Crystal	Functional	Rigid work of separation [J/m2]
Au(100)–monolayer MoSSe (S side down) interface	ML-r2SCAN+rVV10	0.8
Ta2Se–monolayer GaSe interface	ML-r2SCAN+rVV10	0.3
TiS2–monolayer SnO interface	ML-r2SCAN+rVV10	0.2
ZrN(100)–monolayer GaS interface	ML-r2SCAN+rVV10	1.5
WSi2(110)–monolayer MoS2 interface	ML-r2SCAN+rVV10	0.9
Ta(110)–monolayer MoS2 interface	ML-r2SCAN+rVV10	2.4
HfSiS–monolayer PdS2 interface	ML-r2SCAN+rVV10	0.3
ZrTe2–monolayer ZrSe3 interface	ML-r2SCAN+rVV10	0.3